Surrogate-model predictions for known or invented materials (not calculations).

compound, method, remark, electron barrier from the first layer into the second [eV]
"junction between InGaP (In fraction 0.5) and In0.0625Al0.25Ga0.6875P, (110) orientation, at the in-plane lattice constant of GaAs", ML-HSE06+SOC, this method failed a lab check, -0.01